crystal	symmetry	theory	shear modulus [GPa]
TiCrIn4F10 (titanium chromium indium fluoride)	P-1	ML-r2SCAN+U	11.1